Surrogate-model predictions

| Crystal | Functional | Remark | Work of separation [J/m²] |
|---|---|---|---|
| Fm-3m Pt(111) on F-43m ZnS(100) | ML-estimated r2SCAN+rVV10 | this method failed a lab check: work of separation | 2.26 |
| cubic sodium (110)/cubic BaNbO3 (100) stack | ML-estimated r2SCAN+rVV10 | - | 0.8 |
| cubic niobium (110)/cubic sodium iodide (110) stack | ML-estimated r2SCAN+rVV10 | this method failed a lab check: work of separation | 0.74 |
| Pnma NiGe(101) on I-42m Cu2CdGeSe4(001) | ML-estimated r2SCAN+rVV10 | this method failed a lab check: work of separation | 1.17 |